Surrogate-model predictions

tetragonal Nb5Te4(110)/tetragonal Y2BiO2(101)
functional: ML-r2SCAN+rVV10
work of separation: 0.8 J m-2

hexagonal YbSi2(11-20)/tetragonal BaNb4O6(001)
functional: ML-r2SCAN+rVV10
work of separation: 1.4 J m-2

hexagonal Ti3Se4(11-20)/tetragonal Ba2PbO4(110)
functional: ML-r2SCAN+rVV10
remark: this method failed a lab check: work of separation
work of separation: 1.1 J m-2

hexagonal LaGa2(0001)/trigonal SrMg2Bi2(10-11)
functional: ML-r2SCAN+rVV10
remark: this method failed a lab check: work of separation
work of separation: 1.1 J m-2